Estimated by a model fitted to DFT

| formula | symmetry | system | functional | remark | result |
|---|---|---|---|---|---|
| ZnO (zinc monoxide) | - | defect pair of a zinc interstitial and the fluorine interstitial | estimated hybrid DFT (HSE06) | - | E_bind (EF at the VBM, isolated defects minus complex) 0.56 eV |
| Si (elemental silicon) | - | defect pair of the chlorine interstitial and the carbon interstitial | ML-predicted hybrid DFT (HSE06) | - | E_bind (EF at midgap, isolated defects minus complex) 1.71 eV |
| zinc-blende InP | F-43m | B on In's site next to Se on P's site | surrogate hybrid DFT (HSE06) | - | E_bind (B_In^× + Se_P^• -> (B_In–Se_P)^•, isolated defects minus complex) 0 eV |
| 4H-carborundum | - | defect pair of substitutional fluorine on the carbon site and substitutional calcium on the silicon site | surrogate hybrid DFT (HSE06) | - | E_bind (EF at the CBM, isolated defects minus complex) 2.81 eV |
| rhombohedral YOF (yttrium oxide fluoride) | R-3m | boron interstitial migration, rhombohedral, q = +1 | estimated hybrid DFT (HSE06) | - | migration barrier 1.08 eV |
| cubic Sc2O3 (scandium sesquioxide) | Ia-3 | V_Sc-mediated Ta_Sc diffusion, bixbyite, q = -1 | estimated hybrid DFT (HSE06) | - | migration barrier 3.48 eV |
| monoclinic ZrO2 | P21/c | Ba on Zr's site next to Cu on Zr's site | ML-hybrid DFT (HSE06) | - | E_bind (neutral defects, isolated defects minus complex) 1.76 eV |
| GaN (gallium mononitride) | - | defect pair of substitutional antimony on the gallium site and substitutional carbon on the gallium site | ML-predicted hybrid DFT (HSE06) | shallow levels aren't counted | Ec − ε(2+/+) 0.63 eV |